Estimates for ideal, clean interfaces

Q: What does ML-r²SCAN+rVV10 give for tetragonal CuAu(101)/CsCl-type NdCd(110)?
A: The work of separation is 2.6 J/m².

Task: estimate the ML-r²SCAN+rVV10 result for marcasite-type NiSb2(010)/cubic TaIr3(100).
Answer: work of separation 3.2 J/m²

Q: What does ML-r²SCAN+rVV10 give for hexagonal Ti(0001)/rhombohedral NaHoS2(10-11) (remark: this method failed a lab check: work of separation)?
A: The work of separation is 1.8 J/m².

Task: estimate the ML-r²SCAN+rVV10 result for hexagonal Ru(0001)/trigonal PtS2(0001) (remark: this method failed a lab check: work of separation).
Answer: work of separation 2 J/m²

Task: estimate the ML-r²SCAN+rVV10 result for orthorhombic PtSi(011)/cubic Fe(110).
Answer: work of separation 3.4 J/m²

Q: What does ML-r²SCAN+rVV10 give for hexagonal Mg(0001)/anti-ThCr2Si2-type La2BiO2(103)?
A: The work of separation is 0.9 J/m².

Task: estimate the ML-r²SCAN+rVV10 result for Im-3m W(110) on P21/m PbTi3O7(100) (remark: this method failed a lab check: work of separation).
Answer: work of separation 1 J/m²

Task: estimate the ML-r²SCAN+rVV10 result for N-terminated ε-TaN-structured TaN(11−21) with an Al3Sc(111) overlayer (remark: this method has passed no lab check, and failed one on pairs that react).
Answer: work of separation 2.6 J/m²